# Output of a DFT surrogate for possibly hypothetical materials (not simulated directly)

IrNi3S6 in P6_3/mcm, no. 193 | ML-HSE06 | predicted band gap: 0.00 eV
BeLi2Se4Si in I-42m, no. 121, lithium vacancy (V_Li), optimal growth conditions for forming the defect | ML-r²SCAN with HSE06 band edges (remark: further charges may be stable) | midgap formation energy: 0.06 eV
AuCo7In5NbPd6 in Cmmm, no. 65 | ML-r2SCAN | B_0: 153 GPa
Fe2Ga5Ni18Ti in Amm2, no. 38 | ML-r2SCAN | predicted band gap: 0.00 eV
non-crystalline Ti0.51La0.28Mg0.21O1.65 | ML-r²SCAN+rVV10 (remark: a learned potential made the glass) | formation energy per atom (E_form): -3.43 eV per atom
amorphous Sn47In31Ga22 oxide | ML-r²SCAN+rVV10 (remark: a learned potential made the glass) | Young's modulus of elasticity: 121 GPa
C8H24AsGaSi2 in P-1, no. 2 | ML-r²SCAN+rVV10 | electron effective mass m*: 0.77 m0
AgScSe2 in P-3m1, no. 164 | ML-HSE06 | predicted band gap: 1.51 eV
Si3Ge (110) [diamond structure (100)] with a zinc selenide (110) overlayer | ML-r²SCAN+rVV10 with HSE06 band edges | VBO (ZnSe relative to Si3Ge): -1.08 eV
P4/nmm AgLaOS(001) on Pnma SnSe(100) | ML-r²SCAN+rVV10 with HSE06 band edges | VBO (AgLaOS relative to SnSe): -0.10 eV
Sn in I4_1/amd, no. 141, dilute Sc impurity | ML-r2SCAN | E_sol relative to the pure solute element: -0.62 eV
niobium nitride (100)/1L tin disulfide contact | ML-r²SCAN+rVV10 with HSE06 band edges (remark: this method failed a lab check) | n-type Schottky barrier height: 0.23 eV